Predictions of a model fitted to DFT for real and hypothetical materials.

AlAs1−xSbx (x = 0.125)/Cd0.1875Mg0.8125Se0.8125Te0.1875 interface, strained to InP (001)
functional: ML-HSE06+SOC
remark: this method failed a lab check
electron barrier from the first layer into the second: -0.03 eV